crystal & symmetry & system & theory & remark & result \\
\hline
Al$_{4}$BeNiO$_{8}$ & P6$_{3}$mc, hexagonal & (11-20)-oriented surface & ML-r2SCAN+U & - & E$_{vac}$ − E$_{VBM}$ 6.35 eV \\
Cd$_{9}$Mg$_{7}$Se$_{6}$Te$_{12}$Zn$_{2}$ & P-1, triclinic & temperature: 300 & ML-r2SCAN+rVV10 & - & κ$_{L}$ (avg., isotopically pure, 300 K, r2SCAN-BTE) 2.69 W m-1 K-1 \\
ordered GaSe$_{0.5}$S$_{0.5}$ & P2/m, monoclinic & S-on-Se antisite, in the growth regime where the defect forms most readily & ML-r2SCAN+rVV10 with HSE06 band edges & further charges may be stable & defect formation energy at mid-gap 0.00 eV \\
DyHo$_{4}$Nd$_{3}$ & Pmn2$_{1}$, orthorhombic & neutral Nd monovacancy, neodymium-rich environment & ML-DFT-r2SCAN & - & E$_{form}$ 1.83 eV \\
a-Zn-Sn-Al-Hf-O (cation ratio Zn:Sn:Al:Hf = 36:30:19:15) & - & - & ML-r2SCAN+rVV10 & a learned potential made the glass & dens. 6.29 g/cm3 \\
V$_{2}$AlC (0001) contact on ZnTe (111)B, fit 2 & - & - & ML-r2SCAN+rVV10 with HSE06 band edges & this method failed a lab check & n-type SBH 1.19 eV \\
InAs (110)/AgTcO$_{4}$ (112) heterointerface & - & - & ML-r2SCAN+rVV10 with HSE06 band edges & - & valence band offset E$_{v}$(InAs) − E$_{v}$(AgTcO$_{4}$) 1.99 eV \\
Hf$_{2}$Ni$_{2}$Zr$_{3}$ & C2/m, monoclinic & - & ML-DFT-r2SCAN & - & bulk modulus 117 GPa \\
P63mc BeO(0001)B on Fm-3m CrN(100) & - & - & ML-r2SCAN+rVV10 & this method failed a lab check & interfacial work of separation 1.90 J/m2 \\
Bi$_{2}$CaIn$_{4}$Zr & Pna2$_{1}$, orthorhombic & (010)-oriented surface & ML-r2SCAN+rVV10 & - & surface energy σ 0.66 J/m2 \\
LuO$_{8}$RbW$_{2}$ & P2/c, monoclinic & - & ML-DFT-r2SCAN & - & effective mass (holes) 4.3 m_0 \\
Pm-3m HoRh(100) on P21/m ZrS3(001) & - & - & ML-r2SCAN+rVV10 with HSE06 band edges & this method failed a lab check; 4f levels left out & n-type SBH -0.03 eV \\
InKO$_{3}$Pd & C2/m, monoclinic & - & ML-DFT-r2SCAN & - & effective mass of electrons 0.72 m_0 \\
Cs$_{2}$S$_{3}$ (010)/LaBO$_{3}$ (011) heterointerface & - & - & ML-r2SCAN+rVV10 with HSE06 band edges & - & valence band offset E$_{v}$(Cs$_{2}$S$_{3}$) − E$_{v}$(LaBO$_{3}$) 2.16 eV \\
SZn & P6$_{3}$mc, hexagonal & S self-interstitial, in the growth regime where the defect forms most readily & ML-r2SCAN with HSE06 band edges & further charges may be stable & defect formation energy at mid-gap 2.31 eV \\
ordered Mg$_{0.25}$Cd$_{0.75}$Te & I-42m, tetragonal & - & ML-r2SCAN+rVV10 & without LO-TO splitting & highest-frequency Γ mode without LO–TO splitting 250 1/cm \\